Approximate values: calculated results with some random noise added.

The approximate r2SCAN result for the partition energy (inside Ge less inside Si0.25Ge0.75) of the Ge/Si0.25Ge0.75(001) heterojunction with an interfacial Ge or Si atom replaced by N (areal density 1.59 × 10¹⁴ cm⁻²) (remark: another sort of site lies lower; the alloy is an ordered stand-in) is about 0.16 eV.
[approximate r2SCAN] The transition level above valence band (+3/+1) for Mo on In's site next to interstitial O in bixbyite In2O3 (Ia-3) is about 0.6 eV.
For the work of separation of a Ca3Ti2O7 (110)/triclinic HfZrO4 (001) [baddeleyite (001)] stack, approximate r2SCAN+rVV10 yields about 2.18 J/m².
Q: What is the approximate r2SCAN (Ansatz, on a learned potential's structure, mesh ang: 32) segregation energy per defect for the Σ9(221) rhodium grain boundary containing an interstitial carbon impurity at position 1? A: 0.14 eV.
The short answer is that the approximate r2SCAN activation energy of diffusion for migration of the In_{Mo}–V_{Mo} pair in bcc Mo is about 3.92 eV.
Density functional theory with approximate HSE06 puts the transition level below conduction band (-1/-3) for C substituting for O next to F substituting for O in ferroelectric orthorhombic HfO2 at -0.07 eV.
For reference, the approximate HSE06 binding energy (positive if they attract) (between neutral defects) for a C interstitial next to a F interstitial in Si-I is 2.48 eV.
In this work, the electron barrier from the lower sheet into the upper for monolayer PbFI stacked on monolayer TiNBr at the approximate r2SCAN+rVV10 with HSE06 band edges level is about 1.1 eV.
Within the approximate HSE06 approximation, the transition level above valence band (0/-1) for Si on Hf's site next to W on Hf's site in monoclinic HfO2 (P21/c) takes the value 4.31 eV.
The predicted transition level above valence band (0/-2) for Ca on Y's site next to Si on Y's site in cubic Y2O3 (Ia-3), using approximate PBE0, is 5.24 eV.
The migration barrier (in all three dimensions) that approximate HSE06 assigns to Ru_{i} diffusion in ordered zinc-blende SiGe (q = 0, unpaired electrons: 2) (remark: The search reached its limit of time before it had tried every likely hop, so a lower path is likelier than usual) is 1.48 eV.
The transition level above valence band (0/-1) for Al substituting for Si in zircon (ZrSiO4), according to approximate PBE0, is about 1.3 eV.
The entry for N on O's site next to a vacancy of Zn in InGaZnO4 (P2/m, an ordered alloy) (remark: the host may rearrange around N_O–v_Zn(+5); N_O–v_Zn(+5) may not be converged; N_O–v_Zn can rearrange into a lower defect) records the approximate HSE06 metastable transition level above valence band (+5/+4) as about 0.77 eV.
The migration barrier (in all three dimensions) for migration of the O_{C}–V_{C} pair in rock-salt TiC, according to approximate r2SCAN, is 2.9 eV.
For a system consisting of a Σ3(111) grain boundary in Mo with its tight atom taken out, the approximate r2SCAN (Ansatz, on a learned potential's structure, coarse mesh) segregation energy per defect is -2.97 eV.
Going by approximate HSE06, the segregation energy (from the interior of GaP) for Cu as an interstitial at the interface of GaP on Si(001) (1.69×10¹⁴ per cm²) should be about -0.65 eV.
